Calculated results with some random noise added

With approximate HSE06, we obtain for the S_P-V_In pair in zinc-blende InP (remark: S_P–v_In(+1) can rearrange into a lower defect; S_P–v_In can rearrange into a lower defect) a transition level for +1/0 relative to the VBM of -0.71 eV.